Estimates, from a fitted model

Columns: ML-estimated volume per atom [Å³]; ML-estimated indentation hardness [GPa]; ML-estimated total thermal conductivity [W/(m K)]; ML-estimated melting point [K]; ML-estimated formation enthalpy [eV per atom]
K0.85Tl0.15Ni2S2 | 18.84 1.99 2.45 1174 -0.69
Dy2As7Ir12 (P-6) | 15.84 7.0 4.86 1771 -0.48
Ag2CoMnF7 (Imma) | 13.34 2.51 1.07 859 -2.04
Li2Sr2Ta3O10 | 12.52 8.0 2.22 1928 -3.10
LiSn2Pt | 18.66 3.48 27.9 1125 -0.60
KRh2Ga9 | 18.31 3.99 21.2 964 -0.38
Li2CuMoO5 | 11.46 4.81 2.59 1222 -1.92
KSc(SO3)2 (Pnma) | 14.99 3.32 2.22 1024 -2.23
TiVSiHO6 | 10.38 9.0 3.68 1515 -2.73
Ca2FeClO4 (Pbcm) | 14.07 4.10 4.29 1569 -2.46
SrPHS4 | 21.9 1.86 1.35 951 -0.99
ReB2H4S4N3 | 14.97 2.39 3.10 663 -0.43
W1.9Te0.1SO7 (Pmn21) | 14.34 4.34 2.84 911 -1.79
EuHMoO5 | 12.77 5.2 2.57 1236 -2.43
AgS3Cl | 23.2 0.81 0.67 466 -0.20
HS2NBr2O4 | 17.51 1.00 1.28 344 -0.58
TlCo0.24Ga2.76Se2O6F6 (P6_3mc) | 14.35 3.05 1.25 890 -1.91
NaGaP2S6 | 22.6 2.20 1.46 824 -0.69
Sr3FePO3 (P63/mmc) | 17.92 5.3 2.24 1875 -2.39
LuGa4 | 18.58 3.07 25.6 947 -0.42
CsSmCl3 | 33.4 1.11 3.37 1066 -2.39
La3GaSe5O | 24.3 3.39 1.18 1587 -2.19
K3Sr3Hf3Ag2F23 | 14.80 2.31 0.76 1060 -3.58
Ba3SrY2Sb2O12 | 14.79 7.5 2.52 2325 -3.03